Machine-learning estimates for materials that may not exist (not first-principles results):

[ML-r²SCAN with HSE06 band edges] niobium iron antimonide half-Heusler, interstitial copper atom (Cu_{i}), in the growth environment that most promotes this defect (remark: further charges may be stable): formation energy (charge -1, Fermi level at VBM) = 4.14 eV
[ML-r²SCAN with HSE06 band edges] BiSb24As7S48 (Cm, #8), sulfur vacancy (V_{S}), in the growth environment that most promotes this defect (remark: further charges may be stable): formation energy (charge -1, Fermi level at VBM) = 2.22 eV
[ML-r²SCAN+rVV10 with HSE06 band edges] Mg2ZnTe3 (Cc, #9), antimony on the zinc site (Sb_{Zn}), in the growth environment that most promotes this defect (remark: further charges may be stable): formation energy (charge -1, Fermi level at VBM) = 3.36 eV
[ML-r²SCAN with HSE06 band edges] Hf2ON2 (Cmc21), N on Hf's site, in the growth that favours it most (remark: further charges may be stable): formation energy (charge -1, Fermi level at VBM) = 9.27 eV
[ML-r²SCAN with HSE06 band edges] Cu2CdSiTe2S2 (Fmm2, #42), lithium on the cadmium site (Li_{Cd}), in the growth environment that most promotes this defect (remark: further charges may be stable): formation energy (charge -1, Fermi level at VBM) = 0.46 eV
[ML-r²SCAN with HSE06 band edges] tricalcium tungstate (R-3, #148), native oxygen interstitial (O_{i}), in the growth environment that most promotes this defect (remark: further charges may be stable): formation energy (charge -1, Fermi level at VBM) = 4.90 eV
[ML-r²SCAN with HSE06 band edges] Ti3RuO8 (Cm, #8), titanium vacancy (V_{Ti}), in the growth environment that most promotes this defect (remark: further charges may be stable): formation energy (charge -1, Fermi level at VBM) = 4.90 eV
[ML-r²SCAN+rVV10 with HSE06 band edges] Bi2Te3 (C2/m), F on Te's site, in the growth that favours it most (remark: further charges may be stable): formation energy (charge -1, Fermi level at VBM) = 1.66 eV
[ML-r²SCAN with HSE06 band edges] Ca2ZrTiSi2O10 (P-1, #2), scandium on the zirconium site (Sc_{Zr}), in the growth environment that most promotes this defect (remark: further charges may be stable): formation energy (charge -1, Fermi level at VBM) = 2.78 eV
[ML-r²SCAN+rVV10 with HSE06 band edges] TeSe5 (C2, #5), interstitial hydrogen atom (H_{i}), in the growth environment that most promotes this defect (remark: further charges may be stable): formation energy (charge -1, Fermi level at VBM) = 2.40 eV
[ML-r²SCAN with HSE06 band edges] diyttrium tricarbonate (I213, #199), lanthanum on the yttrium site (La_{Y}), in the growth environment that most promotes this defect (remark: further charges may be stable): formation energy (charge -1, Fermi level at VBM) = 6.93 eV
[ML-r²SCAN with HSE06 band edges] calcium hafnium sulfide (Pnma, #62), hafnium vacancy (V_{Hf}), in the growth environment that most promotes this defect (remark: further charges may be stable): formation energy (charge -1, Fermi level at VBM) = 4.18 eV
[ML-r²SCAN with HSE06 band edges] ordered Cd0.125Zn0.875Se (F-43m, #216), interstitial hydrogen atom (H_{i}), in the growth environment that most promotes this defect (remark: further charges may be stable): formation energy (charge -1, Fermi level at VBM) = 3.92 eV
[ML-r²SCAN+rVV10 with HSE06 band edges] stannite-type Cu2CdSnTe4, fluorine on the tellurium site (F_{Te}), in the growth environment that most promotes this defect (remark: further charges may be stable): formation energy (charge -1, Fermi level at VBM) = 2.09 eV
[ML-r²SCAN with HSE06 band edges] ordered Ba0.4Ca0.6F2 (C2/m, #12), native fluorine interstitial (F_{i}), in the growth environment that most promotes this defect (remark: further charges may be stable): formation energy (charge -1, Fermi level at VBM) = 3.56 eV
[ML-r²SCAN with HSE06 band edges] SrZr(PO4)2 (P-1, #2), fluorine on the oxygen site (F_{O}), in the growth environment that most promotes this defect (remark: further charges may be stable): formation energy (charge -1, Fermi level at VBM) = 6.57 eV